A fitted model's guesses for possibly hypothetical materials (not first-principles results).

Crystal, Symmetry, Functional, Unscreened Drude plasma energy [eV]
AgPdAuO4, Pmc21, ML-DFT-r2SCAN, 1.3